Task: estimate the ML-r2SCAN+rVV10 result for R-3m RbHoO2(0001) on Fm-3m CaF2(111), fit 2 (remark: this method failed a lab check).
Answer: work of separation (WoS) 0.14 J m-2

Q: What does ML-r2SCAN give for Mg2Bi2SbAsO10 in R3?
A: The direction-averaged phonon thermal conductivity of the isotopically pure crystal at 300 K from the Boltzmann transport equation with r2SCAN is 4.6 W m-1 K-1.

Q: What does ML-r2SCAN+rVV10 give for TiO2(101) (I4_1/amd)/Ca3PN(100), coincidence cell 3 (remark: this method failed a lab check)?
A: The work of separation (WoS) is 1.73 J m-2.

Q: What does ML-r2SCAN+rVV10 give for the Zn(0001)/single-layer antimonene contact?
A: The rigid work of separation is 0.47 J m-2.

Q: What does ML-r2SCAN give for largely disordered Zr on amorphous Al2O3 with 4.5 O/nm² between them (remark: a learned potential made the glass)?
A: The unrelaxed work of adhesion is 3.01 J m-2.

Task: estimate the ML-r2SCAN result for a film of Nb3Sb on amorphous HfO2 (remark: a learned potential made the glass).
Answer: unrelaxed work of adhesion 1.19 J m-2

Q: What does ML-r2SCAN+rVV10 give for a Mo(110)/MnP-structured PtSi(111) stack (remark: this method failed a lab check)?
A: The interfacial cleavage energy is 4.00 J m-2.

Task: estimate the ML-HSE06 result for amorphous Si69Sc22Y9 oxide (remark: a learned potential made the glass).
Answer: predicted band gap (tail states included) 5.75 eV

Task: estimate the ML-r2SCAN+rVV10 result for Ni3C(01-12)/Rb2Se(111) (remark: this method failed a lab check).
Answer: work of separation (WoS) 0.98 J m-2

Task: estimate the ML-r2SCAN result for the (10-11) surface of Co6Ir2Ga7Al2 in P-3m1.
Answer: surface energy per unit area 1.76 J m-2

Q: What does ML-PBEsol give for monoclinic Sc7Ti11CuC14N2 in No. 6?
A: The bulk resistivity at room temperature is 39.6 micro-ohm cm.

Task: estimate the ML-HSE06 + spin-orbit coupling result for the Zn0.1875Cd0.125Mg0.6875Se–In0.125Al0.625Ga0.25As0.5Sb0.5 heterointerface (substrate: InP(001)) (remark: this method failed a lab check).
Answer: valence band offset (Zn0.1875Cd0.125Mg0.6875Se relative to In0.125Al0.625Ga0.25As0.5Sb0.5) -1.75 eV